Estimates from a network trained on simulations for known or invented materials

* ScCo2NiC in P4/mmm, no. 123: ML-r²SCAN formation energy from the elements -0.18 eV/atom
* Ni4TiGeO8 in Immm, no. 71: ML-r²SCAN formation energy from the elements -1.78 eV/atom
* Fe3Ni5Al in Cmmm: ML-r²SCAN formation energy from the elements -0.22 eV/atom
* AuTeS in Cm, no. 8: ML-r2SCAN+rVV10 formation energy from the elements 0.00 eV/atom
* Y3Cl2 in P63/mmc: ML-r2SCAN+rVV10 formation energy from the elements -1.42 eV/atom
* SrMgZnGaN3 in P212121, no. 19: ML-r²SCAN formation energy from the elements -0.69 eV/atom
* Cu5BSe4 in P-42m, no. 111: ML-r²SCAN formation energy from the elements -0.09 eV/atom
* Mg2SnGa3 in Cm, no. 8: ML-r²SCAN formation energy from the elements -0.05 eV/atom